At the ML-DFT-r2SCAN level, CrFe3Cu3Sb3Te5O2 [#111] shows an elastic constant (C33) of 84 GPa. At the ML-DFT-r2SCAN level, Ca2Bi4Zn3Sn [#156] shows an elastic constant (C33) of 67 GPa. According to ML-DFT-r2SCAN, CaIn8Ga4 [#139] has an elastic constant (C33) of 54 GPa. At the ML-DFT-r2SCAN level, Zr3Ti3Co5Ni2 [Pmm2] shows an elastic constant (C33) of 236 GPa.